Calculated results with some random noise added

{"compound": "wurtzite GaN", "system": "As–Li complex (As_N–Liᵢ)", "method": "approximate hybrid DFT (HSE06)", "association energy ((As_N–Liᵢ)⁺² formed from As_N⁺¹ + Liᵢ⁺¹, > 0 is attractive) [eV]": -0.14}
{"compound": "monoclinic HfO2", "space_group": "P21/c", "system": "S on O's site next to W on Hf's site", "method": "approximate hybrid DFT (HSE06)", "remark": "S_O–W_Hf(+8) may not be converged; the host may rearrange around S_O–W_Hf(+8); S_O(+8) may not be converged; a level of S_O–W_Hf may be missing", "association energy (Fermi level at the host's own trapped hole's level, > 0 is attractive) [eV]": -2.8}
{"compound": "corundum (Al₂O₃)", "system": "Ge–O complex (Ge_Al–Oᵢ)", "method": "approximate hybrid DFT (HSE06)", "charge-state transition level (+2/+1) referenced to the VBM [eV]": 0.58}